At the ML-GGA-PBEsol level, the (110) AlGa2InO6 surface (space group C2/c) shows an ionization energy of 6.99 eV. According to ML-HSE06 + spin-orbit coupling, the AlSb/AlAs heterojunction (substrate: AlAs0.375Sb0.625(001)) (remark: this method failed a lab check) has an electron barrier from the first layer into the second of -0.42 eV. According to ML-HSE06 hybrid DFT, Zr2CaO2N2 (space group Pnma) has an estimated band gap of 2.65 eV. At the ML-r²SCAN+rVV10 level, R-3m PtCoO2(0001) on I41/amd CaCrO4(101), fit 3 (remark: this method failed a lab check) shows a work of separation of 2.08 J/m². According to ML-r2SCAN meta-GGA, a single Bi ↔ Sb site swap in Bi4Sb2O11 (space group P3) (charge: 0) has an energy to exchange two nearby atoms of 1.92 eV. At the ML model of the study of adsorption in HSE06 (starting from r²SCAN's structures) level, the (110) ScU surface (space group I213) shows an adsorption energy of O by HSE06 of -3.11 eV. According to ML-r2SCAN meta-GGA, Sc5Rh2 (space group Pnnm) has a bulk modulus of 85 GPa. According to ML-r²SCAN+rVV10 with HSE06 band edges, a tellurium-for-sulfur substitution in TiHf2S6 (space group C2/m) (at the chemical potential limit most favorable to the defect) (remark: further charges may be stable) has a formation energy with Fermi level in mid gap of 0.41 eV. At the ML-r2SCAN meta-GGA level, the (110) surface of Pd7Al (space group Fm-3m) shows a work function of 4.71 eV. At the ML-r2SCAN meta-GGA level, the (231) surface of Pr4UN5 (space group I4/m) shows a work function of 1.91 eV. At the ML-r2SCAN meta-GGA level, Pt4Pd5Ge4 (space group I4/m) shows a plasma frequency of 3.90 eV. According to ML-DD-RSH-CAM with spin-orbit coupling, Ti3Bi4O12 (space group R-3) has an estimated band gap of 3.72 eV. At the ML-r²SCAN on a learned potential's paths level, silicon diffusing interstitially in CaBaSiS4 (space group P21/m) (ion charge: 2, path: the easiest) shows a migration barrier of 0.58 eV. At the ML-r²SCAN+rVV10 level, Pm-3m LiTl(110) on R-3m RbSmS2(10-14) (remark: this method failed a lab check) shows a work of separation of 0.59 J/m². At the ML-r2SCAN meta-GGA level, LiTi4N3 (space group P63/mmc) shows a plasma frequency of 2.34 eV. At the ML-r2SCAN meta-GGA level, LaK3Si2O7 (space group P63/mmc) shows a formation energy of -2.89 eV per atom. According to ML-HSE06 hybrid DFT, AlNaP2S6 (space group Fdd2) has an electronic permittivity of 4.20. At the ML-r²SCAN+rVV10 level, the (110) surface of LaMnSbO6 (space group Pna21) shows an ionization energy of 5.74 eV. According to ML-HSE06 hybrid DFT, the (20-1) SnGeSeS2 surface (space group C2/m) (from the bulk band edges) has an ionization energy of 5.24 eV. At the ML-r2SCAN meta-GGA level, TbNi2Ge2 (space group I4/mmm) shows a shear modulus of 55 GPa. According to an ML model of a dielectric-dependent hybrid + spin-orbit coupling, the β-Ga1.75Al0.25O3/β-In0.5Al0.5GaO3 heterojunction (substrate: β-Ga2O3(010)) (remark: this method failed a lab check) has an electron barrier from the first layer into the second of -0.36 eV. At the ML-HSE06 hybrid DFT level, Mg2Rh5Si2Sb (space group P4/mbm) shows an estimated band gap of 0.00 eV. According to ML-r²SCANh, WTi2CaO8 (space group C2/m) has an electronic permittivity of 4.66. At the ML-GGA-PBEsol level, MgSi23 (space group I41/amd) shows a formation energy of 0.08 eV per atom. At the ML-r2SCAN meta-GGA level, Ru5YbB2 (space group Immm) shows a formation energy of -0.22 eV per atom. According to ML-r2SCAN meta-GGA, a neutral arsenic vacancy defect in MgNaAs (space group P4/nmm) (As-rich chemical potentials) has a formation energy of 3.95 eV. At the ML-r2SCAN meta-GGA level, the (100) CdCu2SiTe2S2 surface (space group C2) (from the bulk band edges) shows an ionization energy of 4.68 eV. According to ML-HSE06 hybrid DFT, Sb2(TeO3)3 (space group P21/c) has an estimated band gap of 4.12 eV. According to ML-r2SCAN meta-GGA, Pd8LaP2 (space group C2/m) has a bulk modulus of 148 GPa. According to ML-r2SCAN meta-GGA, MgIrF6 (space group R-3) has an estimated band gap of 0.44 eV. According to ML-r²SCAN+rVV10 with HSE06 band edges, Al(111) (Fm-3m) on KAlF4(001) (P4/mbm), fit 2 (remark: this method failed a lab check) has an electron barrier of 5.36 eV. According to ML-r2SCAN meta-GGA, SrIr6 (space group C2/c) has a formation energy of -0.11 eV per atom.